# Estimates from a network trained on simulations

ML-r2SCAN meta-GGA run on VRu2Ir [Imm2] finished: magnetisation = 0.053 T